Learned estimates of DFT results for known or invented materials (not simulated directly)

With ML-r²SCAN+rVV10 with HSE06 band edges, we obtain for P_S in RbCeSeS (space group R3m, #160) (at the chemical potential limit most favorable to the defect) (remark: further charges may be stable) an E_form at the VBM (q = -1) of 2.07 eV.

With ML-r2SCAN, we obtain for Ta3Al (space group Cmcm) an imaginary part of the dielectric constant due to interband transitions at 1.25 eV of 38.3.

Calculations on the Cu-Au-Al compound Cu₃Au₂Al₂ (space group Cmmm, #65) with ML-r2SCAN yield an elastic stiffness constant C66 of 66.1 GPa.

With ML-r²SCAN+rVV10, we obtain for Rb₂AgP (rubidium silver phosphide) (space group Cmcm, #63) (absolute temperature 300 K) a lattice thermal conductivity at a grain size of 100 nm of 1.04 W/m·K.